formula, symmetry, system, theory, remark, result
Ca2 O1 Sb2 Zn2, P63/mmc, -, ML-r2SCAN, without LO-TO splitting, highest zone-center phonon frequency 528 cm-1
Al1 H6 Rb3, P21/c, -, ML-r2SCAN, without LO-TO splitting, highest zone-center phonon frequency 1537 cm-1
NiGe (001) contact on BiOF (001), -, -, ML-r²SCAN+rVV10 with HSE06 band edges, this method failed a lab check, electron barrier 0.49 eV
tricalcium aluminate, Cc, -, ML-r2SCAN, -, electronic permittivity by r2SCAN 3.08
Ni4TeO7, F-43m, (110) surface, ML-r2SCAN, -, ionization energy 5.81 eV
SrIn2ZrN4, P3121, (0001) surface, ML-r2SCAN, -, surface energy 1.40 J/m2
(111)-oriented Cr6 La1 surface, Pm-3m, -, ML-RPBE, -, adsorption energy of O by RPBE -2.27 eV
Hf (0001)/MgSiN2 (100) (β-NaFeO2 structure) interface, -, -, ML-r²SCAN+rVV10 with HSE06 band edges, -, electron barrier 2.45 eV
TiGe2/ZnO (0001) stack, -, -, ML-r2SCAN, -, interface energy -1.45 J/m²
Ca1 Sn1 Zn2, P4/mmm, -, ML-r2SCAN, -, shear modulus 28.2 GPa
Ta2NS3, P-6m2, -, ML-r²SCAN+rVV10, -, bulk modulus 65 GPa
Ac3Cu4Ge4, P-4m2, (112) surface, ML-r2SCAN, -, work function 3.40 eV
Mn1 Ni1 Sc6, Imm2, -, ML-PBEsol, -, estimated band gap 0.00 eV
InP (111)B deposited on LaFeO3 (100), -, -, ML-r²SCAN+rVV10 with HSE06 band edges, -, valence offset (film less substrate) 1.79 eV
Ba6 N1 Na16, Im-3m, "paired Na-on-Ba and Ba-on-Na antisites, charge: 0", ML-r2SCAN, -, energy to exchange two nearby atoms 0.14 eV
Sr3YAl8, R3m, -, ML-r2SCAN, -, bulk modulus 59 GPa
Ca1 Cs3 H6 Zn2, P-3m1, -, ML-r²SCAN+rVV10, -, estimated band gap 0.00 eV
As6 Ca5 Sn2, Pbam, "As interstitial migration, path: the easiest", ML-r²SCAN+rVV10 on a learned potential's paths, -, migration barrier 0.70 eV
Ge/Al0.625Ga0.375P0.75Sb0.25 on Ge(001), -, -, ML-HSE06 + SOC, this method failed a lab check, hole barrier from the first layer into the second 0.79 eV
Mo3 Nb4 V1, Pmmm, -, ML-r2SCAN, -, formation energy -0.08 eV/atom
AgCd2InSe4, I-42m, La on Ag's site, ML-r²SCAN+rVV10 with HSE06 band edges, further charges may be stable, transition level above valence band (+1/0) 1.21 eV
In0.25Al0.6875Ga0.0625P/GaAsP (37.5% P) interface grown on In0.25Al0.75As(001), -, -, ML-HSE06 + SOC, this method failed a lab check, hole barrier from the first layer into the second -0.67 eV
Ir1 O3 Y1, P61, "paired Ir-on-Y and Y-on-Ir antisites, charge: 0", ML-r2SCAN, -, energy to exchange two nearby atoms 3.36 eV
Ag6 Ga8 Sn1, R-3, -, ML-r2SCAN, -, bulk modulus 73 GPa